Estimated by a model fitted to DFT

ML-estimated r²SCAN+rVV10 predicts that the BaO(100) [Fm-3m]/SrP(10-10) [P-62m] interface has a work of separation of 0.78 J/m².
ML-estimated r²SCAN+rVV10 gives the Co(111) [Fm-3m]/Cs(111) [Im-3m] interface a work of separation of 0.89 J/m².
ML-estimated r²SCAN+rVV10 predicts that the Ni3Si(111) [Pm-3m]/AgLaOS(001) [P4/nmm] interface (remark: this method failed a lab check: work of separation) has a work of separation of 1.68 J/m².
ML-estimated r²SCAN+rVV10 gives the Cu(111) [Fm-3m]/BaZrO3(110) [Pm-3m] interface (remark: this method failed a lab check: work of separation) a work of separation of 1.06 J/m².
ML-estimated r²SCAN+rVV10 gives P-6m2 ZrTe(10-10) on F-43m GaP(100) (remark: this method failed a lab check: work of separation) a work of separation of 0.65 J/m².
ML-estimated r²SCAN+rVV10 gives the IrSi(101) [Pnma]/TiRe(110) [Pm-3m] interface a work of separation of 5.02 J/m².
ML-estimated r²SCAN+rVV10 gives the AgLaOS(001) [P4/nmm]/LaN(100) [Fm-3m] interface a work of separation of 1.58 J/m².
ML-estimated r²SCAN+rVV10 gives the ErSb(100) [Fm-3m]/NdGa2(10-11) [P6/mmm] interface a work of separation of 1.43 J/m².
ML-estimated r²SCAN+rVV10 gives Fm-3m Pd(111) on Pnma PdSi(011) a work of separation of 3.75 J/m².
ML-estimated r²SCAN+rVV10 gives the YNi2(100) [Fd-3m]/Ti5Si3(10-10) [P63/mcm] interface a work of separation of 3.73 J/m².
ML-estimated r²SCAN+rVV10 predicts that P63/mmc Ti3Al(0001) on Cmcm BaCu4S3(010) (remark: this method failed a lab check: work of separation) has a work of separation of 2.24 J/m².
ML-estimated r²SCAN+rVV10 gives the Ta2N(10-10) [P-31m]/Sr2Si(100) [Pnma] interface (remark: this method failed a lab check: work of separation) a work of separation of 1.79 J/m².